Surrogate-model predictions

{"compound": "Fddd Sc2S3(001) on F-43m CuI(110)", "method": "ML-r2SCAN+rVV10", "work of separation W_sep [J m⁻²]": 0.48}
{"compound": "cubic SrPd₂ (100) deposited on cubic HoTe (100)", "method": "ML-r2SCAN+rVV10", "work of separation W_sep [J m⁻²]": 1.77}
{"compound": "cubic Pd₃Sn (100) deposited on orthorhombic Sr₃P₄ (100)", "method": "ML-r2SCAN+rVV10", "remark": "this method failed a lab check: work of separation", "work of separation W_sep [J m⁻²]": 3.03}
{"compound": "cubic LiF (100) deposited on cubic Ag₂MoO₄ (110)", "method": "ML-r2SCAN+rVV10", "work of separation W_sep [J m⁻²]": 0.44}
{"compound": "R-3m PtCoO2(0001) on P63/mmc Dy(0001)", "method": "ML-r2SCAN+rVV10", "work of separation W_sep [J m⁻²]": 6.07}
{"compound": "I4/mmm MoSi2(110) on Fm-3m Ca(111)", "method": "ML-r2SCAN+rVV10", "work of separation W_sep [J m⁻²]": 2.15}
{"compound": "I4/mcm Ir3Si(001) on P4/nmm CuMnAs(001)", "method": "ML-r2SCAN+rVV10", "work of separation W_sep [J m⁻²]": 4.84}
{"compound": "tetragonal NbRu (110) deposited on cubic MgO (100)", "method": "ML-r2SCAN+rVV10", "remark": "this method failed a lab check: work of separation", "work of separation W_sep [J m⁻²]": 1.22}
{"compound": "cubic DyH₂ (111) deposited on tetragonal Ti₂N (110)", "method": "ML-r2SCAN+rVV10", "work of separation W_sep [J m⁻²]": 2.36}
{"compound": "cubic LaSn₃ (100) deposited on tetragonal AgInTe₂ (001)", "method": "ML-r2SCAN+rVV10", "remark": "this method failed a lab check: work of separation", "work of separation W_sep [J m⁻²]": 1.21}
{"compound": "R-3m Bi(0001) on P63/mmc NiSb(10-10)", "method": "ML-r2SCAN+rVV10", "work of separation W_sep [J m⁻²]": 0.54}
{"compound": "orthorhombic NiGe (101) deposited on trigonal TiTe₂ (0001)", "method": "ML-r2SCAN+rVV10", "work of separation W_sep [J m⁻²]": 1}
{"compound": "tetragonal Ni₂B (101) deposited on tetragonal Fe₂B (101)", "method": "ML-r2SCAN+rVV10", "work of separation W_sep [J m⁻²]": 4.89}
{"compound": "cubic Ca (111) deposited on cubic CoSi₂ (111)", "method": "ML-r2SCAN+rVV10", "work of separation W_sep [J m⁻²]": 3.08}
{"compound": "rhombohedral RbPrSe₂ (10-14) deposited on trigonal BaMg₂Bi₂ (0001)", "method": "ML-r2SCAN+rVV10", "work of separation W_sep [J m⁻²]": 0.7}
{"compound": "P63/mmc Mg(10-10) on Pbam Ru5Si3(110)", "method": "ML-r2SCAN+rVV10", "work of separation W_sep [J m⁻²]": 3.04}
{"compound": "Pm-3m MgPd(110) on Fm-3m K2SiF6(110)", "method": "ML-r2SCAN+rVV10", "remark": "this method failed a lab check: work of separation", "work of separation W_sep [J m⁻²]": 0.36}
{"compound": "cubic ZnSe (110) deposited on orthorhombic NdScO₃ (001)", "method": "ML-r2SCAN+rVV10", "work of separation W_sep [J m⁻²]": 1.23}
{"compound": "orthorhombic NiGe (011) deposited on tetragonal BiOCl (001)", "method": "ML-r2SCAN+rVV10", "remark": "this method failed a lab check: work of separation", "work of separation W_sep [J m⁻²]": 0.3}
{"compound": "orthorhombic V₆Si₅ (110) deposited on cubic VTc (110)", "method": "ML-r2SCAN+rVV10", "work of separation W_sep [J m⁻²]": 5.01}
{"compound": "trigonal Sb₂Te (0001) deposited on cubic LuMg (100)", "method": "ML-r2SCAN+rVV10", "work of separation W_sep [J m⁻²]": 2.77}
{"compound": "hexagonal Cr₂AlC (0001) deposited on cubic Fe₃O₄ (111)", "method": "ML-r2SCAN+rVV10", "work of separation W_sep [J m⁻²]": 3.92}
{"compound": "cubic AlSb (110) deposited on tetragonal AgInSe₂ (101)", "method": "ML-r2SCAN+rVV10", "work of separation W_sep [J m⁻²]": 0.8}
{"compound": "cubic KCl (100) deposited on tetragonal K₂PtCl₄ (001)", "method": "ML-r2SCAN+rVV10", "work of separation W_sep [J m⁻²]": 0.21}